Estimates, from a fitted model

# ML-estimated volume modulus [GPa]; ML-estimated average atomic volume [Å^3]; ML-estimated thermal conductivity κ [W/(m K)]; ML-estimated Debye temperature [K]; ML-estimated elastic modulus [GPa]
ClC5IO5 | 10.7, 16.64, 2.32, 195, 14.8
Ba2SiTe4 | 23.8, 36.8, 0.69, 143, 29.4
Sc4SbO2 | 116, 16.21, 3.83, 393, 150
Sc₂Si₀.₉₃₅O₄.₄₀₈F₁.₂H₀.₈ | 120, 11.22, 4.19, 585, 159
Pt0.7Co0.3 | 248, 13.97, 50, 292, 238
Na₂Cd₂CoAs₃ | 43.9, 21.8, 1.34, 211, 53
Ba₂Y(NiO₂)₄ | 124, 12.71, 3.11, 396, 155
Ta₂Bi₄S₁₁ | 35.8, 23.2, 1.07, 196, 51
Zn₃Al₁.₉₇Cr₀.₀₃Si₆O₁₈ | 151, 12.43, 5.7, 628, 161
Al0.9Cu0.1 | 85, 16.18, 88, 462, 114
Y₂Pt₂O₇ | 216, 11.89, 6.7, 446, 237
LiSe₃ | 21.1, 22.9, 1.33, 198, 31.3
TmBr₃ (thulium(III) bromide) | 17.3, 33.7, 1.31, 139, 23.1
TbF₂Br | 51, 17.96, 2.01, 240, 63
AuI₃ (gold triiodide) (P2₁2₁2₁) | 11.7, 37.6, 0.67, 103, 16.9
Ge2TeS | 38.7, 24.0, 1.02, 201, 39.2
Pt₂B₃ | 267, 10.11, 31.2, 347, 222
NbAl2 | 141, 16.07, 25.7, 526, 231
Au₀.₂₄Pd₀.₇₆Te₂ (P-3m1) | 62, 24.6, 14.2, 200, 70
CsNO₉S₃Zn₂ | 29.6, 15.81, 1.19, 276, 40.7
Tb₃B₇P | 162, 11.82, 20.6, 629, 319
Eu3S4O14 | 48.1, 13.56, 3.84, 328, 67
MnGe₉O₂₀ | 103, 12.00, 9.7, 488, 134
K15Sc4 (I-43d) | 5.5, 60.3, 20.5, 115, 4.75
Ca₀.₉₆Al₀.₀₄O | 115, 13.72, 13.5, 646, 187
Sr1.01Fe0.01Si0.0588Sn1.01Ge0.9212O5 | 111, 13.45, 2.44, 409, 124
Na₂Ga₃Ag₆B₇O₁₉ | 94, 11.78, 1.59, 356, 82
CsC₀.₉Ge₀.₁SN | 13.1, 26.5, 0.92, 135, 13.1
In₂Te₂.₈₂Se₀.₁₈ | 25.0, 35.1, 0.78, 157, 31.2
Ba₂.₄Ca₀.₆MoNbO₈.₅ | 81, 14.75, 1.20, 363, 122
Tl₆CoTe₂ | 33.0, 28.2, 2.44, 114, 37.3
AlF2 | 33.3, 13.49, 4.70, 365, 52